Calculated results with some random noise added

1. tetragonal rutile SnO₂, niobium–zinc complex (Nb_{Sn}–Zn_{Sn}): approximate HSE06 (remark: the host may rearrange around Zn_Sn(+2)) association energy (p-type limit, E_F = E_v, > 0 is attractive) -0.01 eV